{"formula": "hexagonal O30Si8Ta9Zn2", "sg": "P-6", "xc": "ML-r²SCAN", "elastic tensor component C33 [GPa]": 214}
{"formula": "tetragonal InLaMgSr", "sg": "P4mm", "xc": "ML-r²SCAN", "elastic tensor component C33 [GPa]": 43}
{"formula": "tetragonal CaCu5Mg3Pt", "sg": "P4/mmm", "xc": "ML-r²SCAN", "elastic tensor component C33 [GPa]": 100}
{"formula": "tetragonal GaMoPt4", "sg": "P4/mmm", "xc": "ML-r²SCAN", "elastic tensor component C33 [GPa]": 327}